Estimates, from a fitted model

Each compound, then its ML-estimated incompressibility [GPa]
Cr2N3 is 273
InNi2Pd2 is 160
Al2.35Ga0.65O4 is 189
AgAlMn2 is 91
Sc4Fe8Re2O25 is 191
Li3BH6 is 19.7
Ga0.8C0.2N0.67 is 197
Li2Mg2B2C3 is 98
RbCrSe2 (R3m) is 49.7
Sn9O8 is 35.8
Sr2ZnCu2(AlO4)2 is 109
Al2Rh3S is 175
FeH2Se0.1S0.9O5 is 47.2
PtH is 215
Cs4CdCl6 is 14.5
ScV2 is 105
Be3Sb4S9 is 27.3
CaYSi4N7 is 185
Pd(BrO3)2 is 19.6
Na2LiSb is 24.2
Sn3As4 is 48.1
Ca5P3O12.025F0.93H0.07 is 95
Zn(ClO3)2 is 20.9
Bi2SbSe6 is 34.1
Cr(ClO3)3 is 13.3
BeSnAs2 is 70
As0.8P0.2 is 35.6
Li2InNi3N7 is 127
Ge0.3W0.7Si is 216
NaP(SiO3)2 is 58
Ca5Nb2Ta2O15 (P-3m1) is 133
PtC2 is 183